Task: estimate the ML-HSE06 hybrid DFT result for the (001) surface plane of Ba3 Se2 Te1 (Immm) (from the bulk band edges).
Answer: ionization potential (IP) 4.72 eV